Machine-learning estimates, not calculations

quartz-type germania, defect pair of an interstitial C atom and an interstitial K atom / surrogate hybrid DFT (HSE06) (remark: shallow levels aren't counted) / transition level ε(+2/+3) measured down from the CBM 3.04 eV